Task: estimate the ML-r²SCAN result for La4Ir2Cu (space group R-3m).
Answer: plasmonic quality factor −ε1/ε2 at 633 nm 0.1

Q: What does ML-r²SCAN give for BaPt3 (space group R-3m)?
A: The plasmonic quality factor −ε1/ε2 at 633 nm is 0.2.

Task: estimate the ML-r²SCAN result for Y3Ru2Pt (space group Cmmm).
Answer: plasmonic quality factor −ε1/ε2 at 633 nm 0.3

Task: estimate the ML-r²SCAN result for Au4In3Si (space group Pmm2).
Answer: plasmonic quality factor −ε1/ε2 at 633 nm 1.1

Task: estimate the ML-r²SCAN result for Ga3SiBi9C3 (space group P-42m).
Answer: plasmonic quality factor −ε1/ε2 at 633 nm 0.1

Q: What does ML-r²SCAN give for Cu2SiGe2Rh5 (space group P4/mmm)?
A: The plasmonic quality factor −ε1/ε2 at 633 nm is 0.0.

Task: estimate the ML-r²SCAN result for La3Fe2NiAu (space group P2_1/m).
Answer: plasmonic quality factor −ε1/ε2 at 633 nm 0.1

Q: What does ML-r²SCAN give for LaGa2 (space group P6/mmm)?
A: The plasmonic quality factor −ε1/ε2 at 633 nm is 0.0.

Q: What does ML-r²SCAN give for Mg6ScSn (space group Imm2)?
A: The plasmonic quality factor −ε1/ε2 at 633 nm is 0.5.

Q: What does ML-r²SCAN give for La2CaPt4Al3 (space group P-4m2)?
A: The plasmonic quality factor −ε1/ε2 at 633 nm is 0.4.

Task: estimate the ML-r²SCAN result for Ba5Pt2Ga2O5 (space group Imma).
Answer: plasmonic quality factor −ε1/ε2 at 633 nm 0.0

Task: estimate the ML-r²SCAN result for La5Ag2Au3Ti15 (space group I4mm).
Answer: plasmonic quality factor −ε1/ε2 at 633 nm 0.2

Task: estimate the ML-r²SCAN result for ZrCoZn (space group P63/mmc).
Answer: plasmonic quality factor −ε1/ε2 at 633 nm 0.1

Q: What does ML-r²SCAN give for ThMg9ZrBi (space group P4mm)?
A: The plasmonic quality factor −ε1/ε2 at 633 nm is 0.3.

Task: estimate the ML-r²SCAN result for BaCo3Al2 (space group Cmmm).
Answer: plasmonic quality factor −ε1/ε2 at 633 nm 0.1

Q: What does ML-r²SCAN give for VCr2Si (space group Ama2)?
A: The plasmonic quality factor −ε1/ε2 at 633 nm is 0.0.

Task: estimate the ML-r²SCAN result for VMo5Al2 (space group P-4m2).
Answer: plasmonic quality factor −ε1/ε2 at 633 nm 0.0

Q: What does ML-r²SCAN give for Hf6Sc6Zn5Pd3 (space group Cmc2_1)?
A: The plasmonic quality factor −ε1/ε2 at 633 nm is 0.2.

Q: What does ML-r²SCAN give for Y2Mg3Cu2 (space group C2/m)?
A: The plasmonic quality factor −ε1/ε2 at 633 nm is 0.7.

Q: What does ML-r²SCAN give for MnPd3Al (space group Cmcm)?
A: The plasmonic quality factor −ε1/ε2 at 633 nm is 0.3.

Q: What does ML-r²SCAN give for Sr35Ga6Ni4Pd12 (space group P-3m1)?
A: The plasmonic quality factor −ε1/ε2 at 633 nm is 0.5.

Task: estimate the ML-r²SCAN result for H4RhGe (space group Pmmn).
Answer: plasmonic quality factor −ε1/ε2 at 633 nm 0.2

Task: estimate the ML-r²SCAN result for Gd3PtCu2 (space group Cmmm).
Answer: plasmonic quality factor −ε1/ε2 at 633 nm 0.3

Task: estimate the ML-r²SCAN result for BaCa2Ag4Pd (space group R-3m).
Answer: plasmonic quality factor −ε1/ε2 at 633 nm 0.7